formula, symmetry, method, remark, result
SrMgAs2P2O12, "I-4, no. 82", ML-r2SCAN+U, -, G-modulus 43.5 GPa
amorphous B67P19Ca14 oxide, -, ML-r2SCAN+rVV10, a learned potential made the glass, formation energy per atom -2.62 eV atom⁻¹
"cubic KZnF3(110) with a fcc Ag(100) overlayer, fit 2", -, ML-r2SCAN+rVV10 with HSE06 band edges, this method failed a lab check, electron Schottky barrier 1.68 eV
a-Si31.4B4.7Al3.1O32.8N27.9, -, ML-r2SCAN+rVV10, a learned potential made the glass, mass per unit volume 2.63 g/cm^3
α-GaGeTe(0001)/monoclinic V2O5(001) heterojunction, -, ML-r2SCAN+rVV10 with HSE06 band edges, -, valence band offset E_v(film) − E_v(substrate) 2.62 eV
scandium orthoarsenate, "Cmmm, no. 65", ML-r2SCAN, without LO-TO splitting, maximum zone-center phonon frequency (no LO-TO splitting) 800 cm-1
LaAl0.5Y0.5O3/KNbO3 heterojunction (substrate: SrTiO3(001)), -, an ML model of a dielectric-dependent hybrid + spin-orbit coupling, this method failed a lab check, valence band offset E_v(first layer) − E_v(second layer) -0.07 eV
F-43m GaSb(110) on Pnma BaI2(100), -, ML-r2SCAN+rVV10 with HSE06 band edges, -, valence band offset E_v(film) − E_v(substrate) 2.35 eV